Crystal	Symmetry	Functional	Remark	Result
Rb2Li6Sb2Te	R-3m	ML-r²SCAN+rVV10	-	E_form -0.83 eV per atom
TaYO4	P-1	ML-r²SCAN+rVV10	-	hole effective mass m_h* 3.5 m₀
β-Al0.25In0.5Ga1.25O3/β-Al1.25In0.5Ga0.25O3 heterojunction, pseudomorphic on β-Al1.25In0.5Ga0.25O3(−201)	-	an ML model of a dielectric-dependent hybrid+SOC	this method failed a lab check	conduction band step from β-Al0.25In0.5Ga1.25O3 to β-Al1.25In0.5Ga0.25O3 0.64 eV
P63/mmc Lu(10-11) on I-42d AgGaTe2(110)	-	ML-r²SCAN+rVV10	this method failed a lab check	interfacial work of separation 2.22 J/m^2